Surrogate-model predictions

InGaZnO4 (P2/m), Ti atom occupying a Ga site beside an As atom occupying a Ga site, an ordered alloy by surrogate HSE06 (remark: shallow levels aren't counted) → E(+3/+1) − E_VBM 2.35 eV
AlAs (F-43m), F substituting As and migrating via a As vacancy in the +3 charge state, zinc-blende by ML-predicted HSE06 → migration barrier 2.43 eV
HfZrO4 (Pc), 1NN complex of the Cd_Hf substitutional defect with the Sr_Zr substitutional defect, an ordered alloy by ML-HSE06 → binding energy (positive if they attract) (Fermi level at mid-gap) -0.45 eV
wurtzite GaN (P63mc), nearest-neighbor pair of a titanium atom occupying a gallium site and fluorine at a nitrogen site by surrogate HSE06 (remark: shallow levels aren't counted) → transition level below conduction band (+1/0) 0.42 eV
4H-SiC, sulfur substituting for carbon next to a beryllium interstitial by estimated HSE06 → charge-neutral pair binding energy 0.77 eV
θ-Al2O3, Cd_Al-Sn_Al complex by ML-predicted HSE06 (remark: shallow levels aren't counted) → transition level below conduction band (+1/0) 6.08 eV
diamond cubic Si (Fd-3m), interstitial Cr and an extra Be atom between lattice sites on neighbouring sites by ML-HSE06 → charge-neutral pair binding energy 0.85 eV
β-Ga2O3, K atom at an interstitial site paired with an extra, interstitial Li atom by estimated HSE06 → neutral-state association energy -0.19 eV
diamond, N_C-Fe_i pair by ML-predicted HSE06 (remark: shallow levels aren't counted) → transition level above valence band (+2/+1) 0.69 eV
monoclinic HfO2 (P21/c), P on Hf's site next to S on O's site by estimated HSE06 → binding energy of the complex formed via P_Hf(+1) + S_O(+6) → P_Hf–S_O(+7) 0.76 eV
α-quartz SiO2 (P3221), V_O-K_i complex by estimated HSE06 → binding energy at E_F = mid-gap 0.15 eV
bixbyite In2O3, Lu on In's site next to interstitial Cu by ML-estimated HSE06 → binding energy evaluated at the host's own trapped hole's level 0.12 eV
ZrO2, C_O + V_O complex in charge state -2, tetragonal by ML-estimated r2SCAN → migration barrier 2.68 eV
β-Si3N4, Cd on the Si site paired with substitutional Sn on the Si sublattice by surrogate HSE06 (remark: shallow levels aren't counted) → 0/-1 ionization level above the VBM 0.89 eV
h-BN (P63/mmc), complex of substitutional Se on the N site and a vacancy on the N sublattice at nearest-neighbour separation by surrogate HSE06 → fixed-charge binding energy (q = -1) 2.04 eV